an ML model of the study of a defect (r2SCAN, against HSE06's band edges) gives N substituting for Te in tetragonal bismuth oxytelluride (space group I4/mmm) (remark: further charges may be stable) a defect's formation energy in mid-gap, under the growth that favours it of 3.19 eV.
an ML model of the study of a defect (r2SCAN, against HSE06's band edges) gives Nb substituting for W in orthorhombic tungstic oxide (space group Pbcm) (remark: further charges may be stable) a defect's formation energy in mid-gap, under the growth that favours it of 1.37 eV.
ML-r2SCAN with HSE06 band edges predicts that a Se antisite on the Cd site in tetragonal Cd₂OSe (space group I-42d) (under the most favorable growth conditions for the defect) (remark: further charges may be stable) has a formation energy with Fermi level in mid gap of 1.67 eV.
ML-r2SCAN with HSE06 band edges predicts that a vacant Ba site in orthorhombic Ba₂BeSe₃ (space group Pmmn) (under the most favorable growth conditions for the defect) (remark: further charges may be stable) has a formation energy with Fermi level in mid gap of 0.41 eV.
ML-r2SCAN+rVV10 with HSE06 band edges gives an As antisite on the Te site in orthorhombic BaAs₂Te₄ (space group Fdd2) (under the most favorable growth conditions for the defect) (remark: further charges may be stable) a formation energy with Fermi level in mid gap of 0.55 eV.
an ML model of the study of a defect (r2SCAN+rVV10, against HSE06's band edges) predicts that O on As's site in InGaAs2 (space group P-4m2) (remark: further charges may be stable) has a defect's formation energy in mid-gap, under the growth that favours it of 1.72 eV.
an ML model of the study of a defect (r2SCAN+rVV10, against HSE06's band edges) gives the Cu interstitial in tetragonal Ga₂BiP (space group I-42d) (remark: further charges may be stable) a defect's formation energy in mid-gap, under the growth that favours it of 1.38 eV.
an ML model of the study of a defect (r2SCAN, against HSE06's band edges) gives Pr substituting for Zn in monoclinic SrZnU₂O₈ (space group C2/m) (remark: further charges may be stable) a defect's formation energy in mid-gap, under the growth that favours it of 0.59 eV.
ML-r2SCAN with HSE06 band edges predicts that the H interstitial in trigonal BiSnSbO₆ (space group P-31c) (under the most favorable growth conditions for the defect) (remark: further charges may be stable) has a formation energy with Fermi level in mid gap of 0.47 eV.
ML-r2SCAN with HSE06 band edges gives Mg on Cu's site in CuInO2 (space group R-3m) (in the growth that favours it most) (remark: further charges may be stable) a formation energy with Fermi level in mid gap of 2.02 eV.
ML-r2SCAN+rVV10 with HSE06 band edges predicts that the H interstitial in orthorhombic NaAuS (space group Pnma) (under the most favorable growth conditions for the defect) (remark: further charges may be stable) has a formation energy with Fermi level in mid gap of 1.88 eV.
ML-r2SCAN+rVV10 with HSE06 band edges predicts that Te on Sb's site in AlSbSe3 (space group P21/m) (in the growth that favours it most) (remark: further charges may be stable) has a formation energy with Fermi level in mid gap of 0.60 eV.
an ML model of the study of a defect (r2SCAN+rVV10, against HSE06's band edges) gives interstitial H in CdMgS2 (space group I-42d) (remark: further charges may be stable) a defect's formation energy in mid-gap, under the growth that favours it of 1.52 eV.
an ML model of the study of a defect (r2SCAN, against HSE06's band edges) gives the H interstitial in orthorhombic osmium(IV) sulfide (space group Pnnm) (remark: further charges may be stable) a defect's formation energy in mid-gap, under the growth that favours it of 1.77 eV.
ML-r2SCAN+rVV10 with HSE06 band edges gives Mo substituting for Sb in orthorhombic Ca₅Ga₂Sb₆ (space group Pbam) (under the most favorable growth conditions for the defect) (remark: further charges may be stable) a formation energy with Fermi level in mid gap of 3.12 eV.
ML-r2SCAN with HSE06 band edges predicts that Mo on Ta's site in Y3TaO7 (space group C2221) (in the growth that favours it most) (remark: further charges may be stable) has a formation energy with Fermi level in mid gap of 0.04 eV.
ML-r2SCAN with HSE06 band edges predicts that Hg on Al's site in MgGaAlS4 (space group P4/nbm) (in the growth that favours it most) (remark: further charges may be stable) has a formation energy with Fermi level in mid gap of 0.75 eV.
ML-r2SCAN with HSE06 band edges gives Al substituting for Ti in tetragonal dizinc titanate (under the most favorable growth conditions for the defect) (remark: further charges may be stable) a formation energy with Fermi level in mid gap of 0.33 eV.
ML-r2SCAN with HSE06 band edges predicts that Tb substituting for Ca in trigonal Ca₃SeS₂ (space group P-3m1) (under the most favorable growth conditions for the defect) (remark: further charges may be stable) has a formation energy with Fermi level in mid gap of -0.96 eV.
an ML model of the study of a defect (r2SCAN, against HSE06's band edges) gives Zn substituting for Bi in monoclinic bismuth tetratitanate (space group C2/c) (remark: further charges may be stable) a defect's formation energy in mid-gap, under the growth that favours it of 1.42 eV.
ML-r2SCAN with HSE06 band edges gives a vacant Zr site in rhombohedral RaZrO₃ (space group R-3c) (under the most favorable growth conditions for the defect) (remark: further charges may be stable) a formation energy with Fermi level in mid gap of 2.12 eV.
ML-r2SCAN with HSE06 band edges gives Ba substituting for Ag in tetragonal AgGaSiS₄ (space group I-4) (under the most favorable growth conditions for the defect) (remark: further charges may be stable) a formation energy with Fermi level in mid gap of 1.91 eV.
ML-r2SCAN with HSE06 band edges predicts that interstitial F in Cu2BeSnSe4 (space group I-4) (in the growth that favours it most) (remark: further charges may be stable) has a formation energy with Fermi level in mid gap of 2.28 eV.
ML-r2SCAN+rVV10 with HSE06 band edges predicts that interstitial Be in orthorhombic BeZnSe₂ (space group Pna2₁) (under the most favorable growth conditions for the defect) (remark: further charges may be stable) has a formation energy with Fermi level in mid gap of 3.13 eV.